Estimated by a model fitted to DFT

{"formula": "orthorhombic BaAg2 (011) deposited on orthorhombic Ag3Sn (021)", "xc": "ML-r2SCAN+rVV10", "W_sep [J/m^2]": 1.41}
{"formula": "tetragonal CoPt (101) deposited on tetragonal SnO (001)", "xc": "ML-r2SCAN+rVV10", "remark": "this method failed a lab check: work of separation", "W_sep [J/m^2]": 1.77}
{"formula": "orthorhombic Ag3PSe4 (010) deposited on rhombohedral TlErS2 (0001)", "xc": "ML-r2SCAN+rVV10", "W_sep [J/m^2]": 0.31}
{"formula": "cubic NbC (100) deposited on rhombohedral Sb (01-15)", "xc": "ML-r2SCAN+rVV10", "W_sep [J/m^2]": 0.67}
{"formula": "trigonal Sb2Te (0001) deposited on hexagonal LaCu2 (10-10)", "xc": "ML-r2SCAN+rVV10", "W_sep [J/m^2]": 2.18}
{"formula": "cubic YIr2 (111) deposited on cubic CdTe (100)", "xc": "ML-r2SCAN+rVV10", "remark": "this method failed a lab check: work of separation", "W_sep [J/m^2]": 2.12}
{"formula": "cubic SrTl (100) deposited on cubic CsAu (110)", "xc": "ML-r2SCAN+rVV10", "remark": "this method failed a lab check: work of separation", "W_sep [J/m^2]": 0.77}
{"formula": "I-42d CdSiAs2(110) on P-3m1 CaMg2N2(10-11)", "xc": "ML-r2SCAN+rVV10", "W_sep [J/m^2]": 0.85}
{"formula": "Fd-3m MgCu2(110) on Im-3m Li(110)", "xc": "ML-r2SCAN+rVV10", "W_sep [J/m^2]": 2.07}
{"formula": "fcc Cu (111) deposited on hexagonal SrCuAs (0001)", "xc": "ML-r2SCAN+rVV10", "remark": "this method failed a lab check: work of separation", "W_sep [J/m^2]": 1.15}
{"formula": "tetragonal CoSn2 (101) deposited on tetragonal Ta3B2 (100)", "xc": "ML-r2SCAN+rVV10", "W_sep [J/m^2]": 3.07}
{"formula": "I41/amd Mo2N(101) on Fd-3m MgCu2(100)", "xc": "ML-r2SCAN+rVV10", "W_sep [J/m^2]": 3.66}
{"formula": "Fd-3m HfMo2(100) on Pna21 MgGeN2(010)", "xc": "ML-r2SCAN+rVV10", "remark": "this method failed a lab check: work of separation", "W_sep [J/m^2]": 3.65}
{"formula": "I4/m Nb5Se4(100) on R-3c AlF3(10-14)", "xc": "ML-r2SCAN+rVV10", "remark": "this method failed a lab check: work of separation", "W_sep [J/m^2]": 0.88}
{"formula": "hexagonal MnTe (10-12) deposited on tetragonal TeO2 (110)", "xc": "ML-r2SCAN+rVV10", "W_sep [J/m^2]": 0.77}
{"formula": "fluorite-type PrH2 (110) deposited on hexagonal Ti2AlC (0001)", "xc": "ML-r2SCAN+rVV10", "W_sep [J/m^2]": 2.28}
{"formula": "hexagonal Ho (10-11) deposited on cubic YSb (100)", "xc": "ML-r2SCAN+rVV10", "W_sep [J/m^2]": 1.68}
{"formula": "cubic ZnSe (100) deposited on cubic PbS (100)", "xc": "ML-r2SCAN+rVV10", "W_sep [J/m^2]": 0.5}
{"formula": "cubic CoSi2 (111) deposited on hexagonal Be (0001)", "xc": "ML-r2SCAN+rVV10", "W_sep [J/m^2]": 3.03}
{"formula": "β-Mo2N (001) deposited on tetragonal Ni3P (110)", "xc": "ML-r2SCAN+rVV10", "W_sep [J/m^2]": 3.34}
{"formula": "cubic TiW (100) [bcc (100)] deposited on hexagonal VP (10-10)", "xc": "ML-r2SCAN+rVV10", "W_sep [J/m^2]": 4.22}
{"formula": "orthorhombic BaB2Se6 (001) deposited on orthorhombic PtO2 (010)", "xc": "ML-r2SCAN+rVV10", "W_sep [J/m^2]": 0.85}
{"formula": "tetragonal Mo5Si3 (110) deposited on fcc Ni (111)", "xc": "ML-r2SCAN+rVV10", "W_sep [J/m^2]": 4.22}
{"formula": "fcc Pd (110) deposited on triclinic In4Sn3O12 (001)", "xc": "ML-r2SCAN+rVV10", "remark": "this method failed a lab check: work of separation", "W_sep [J/m^2]": 1.94}
{"formula": "orthorhombic Sb2S3 (100) deposited on cubic RbGeI3 (100)", "xc": "ML-r2SCAN+rVV10", "W_sep [J/m^2]": 0.29}
{"formula": "C2/m TaSb2(20-1) on Pnma HfSi(001)", "xc": "ML-r2SCAN+rVV10", "W_sep [J/m^2]": 1.6}
{"formula": "tetragonal WSi2 (110) deposited on tetragonal LaOF (100)", "xc": "ML-r2SCAN+rVV10", "remark": "this method failed a lab check: work of separation", "W_sep [J/m^2]": 1.22}
{"formula": "hexagonal TaSi2 (10-10) deposited on orthorhombic Ca2SnO4 (101)", "xc": "ML-r2SCAN+rVV10", "remark": "this method failed a lab check: work of separation", "W_sep [J/m^2]": 2.17}
{"formula": "orthorhombic LaCrO3 (001) deposited on tetragonal BaTiO3 (110)", "xc": "ML-r2SCAN+rVV10", "W_sep [J/m^2]": 3.12}
{"formula": "Fm-3m PmPo(100) on I4/mmm TiAl3(101)", "xc": "ML-r2SCAN+rVV10", "W_sep [J/m^2]": 1.63}
{"formula": "cubic BaSnO3 (100) deposited on PbFCl-type NdSF (001)", "xc": "ML-r2SCAN+rVV10", "W_sep [J/m^2]": 1.08}
{"formula": "orthorhombic Cr3C2 (001) deposited on cubic LaSe (100)", "xc": "ML-r2SCAN+rVV10", "W_sep [J/m^2]": 2.07}